# A fitted model's guesses for known or invented materials

Within ML-r²SCAN, Y₄IrGa₈ (Cm) is found to have a predicted band gap of 0.0 eV.